| crystal | symmetry | theory | remark | magnetization M [μ_B/atom] |
|---|---|---|---|---|
| monoclinic WHfN2 | P21/m, monoclinic | ML-r²SCAN | - | 0.000 |
| monoclinic TiGaBa3N4 | P21/c, monoclinic | ML-r²SCAN | - | 0.000 |
| Rh3C2 | P-1 | ML-r²SCAN | - | 0.000 |
| orthorhombic La3SrSe4 | Cmmm, orthorhombic | ML-r2SCAN+rVV10 | - | 0.000 |
| monoclinic Cu2CdO3 | Cc, monoclinic | ML-r2SCANh | - | 0.000 |
| monoclinic CuAsTeO7 | Cc, monoclinic | ML-r2SCAN+rVV10 | - | 0.000 |
| YTmSc2Al2Ni4 | Imm2 | ML-r²SCAN | 4f moments left out | 0.001 |
| tetragonal MgLi2SiTe4 | I-42m, tetragonal | ML-r2SCAN+rVV10 | - | 0.000 |
| orthorhombic SnTiSe3 | Pnma, orthorhombic | ML-r²SCAN | - | 0.001 |
| orthorhombic NiMn2Ti9O3 | Cmcm, orthorhombic | ML-r²SCAN | - | 0.003 |
| triclinic Sc11Bi12LaO36 | P1, triclinic | ML-r2SCANh | - | 0.000 |
| hexagonal CaGeSeO6 | P-6c2, hexagonal | ML-r²SCAN | - | 0.000 |